Estimates, from a fitted model

Columns: ML-estimated refractive index; ML-estimated thermal conductivity [W m⁻¹ K⁻¹]; ML-estimated microhardness [GPa]
N₂H₈BeCl₄: 1.6, 1.40, 0.78
WSO₅: 1.9, 3.31, 3.62
CsInTe₃Se₈: 3.2, 0.486, 1.03
NH₄NiCl₃: 1.7, 2.14, 1.70
CdNiF₄: 1.5, 2.84, 2.30
Ca₂SF₈: 1.4, 1.47, 1.79
HAg(CN)2: 1.8, 1.07, 1.35
Dy₂GaSbO₇ (Fd3̄m): 2.0, 2.20, 13.9
Mg₁.₀₅Mn₀.₀₁Ge₀.₁₉₂Ir₀.₇₆₈H₆O₆ (P4₂/n): 1.8, 2.31, 3.66
Tl₂Ga₄NiC₄: 3.4, 13.8, 6.4
AgH₂IO₅: 1.9, 1.32, 1.66
Pr(BS2)3: 2.5, 1.84, 3.71
CsSnCl₁.₅₄Br₁.₄₆: 2.2, 0.64, 0.54
Na9Ga3Sb2S14: 2.1, 0.93, 1.45
Mg₀.₆₆Zn₀.₃₄O: 1.8, 6.9, 8.1
LaTbO₃: 2.1, 2.17, 6.7
Pb0.552Cd0.273Sr0.1575Zn0.0175F2: 1.7, 0.68, 1.65